Within ML-r2SCAN, the dilute limit of Al doping in Mg (space group I-43m, cubic) is found to have a solution energy E_sol (elemental solute reference) of -0.04 eV.
Within ML-r2SCAN, a dilute Rh solute in Pt (space group Fm-3m) is found to have a solution energy E_sol (elemental solute reference) of -0.20 eV.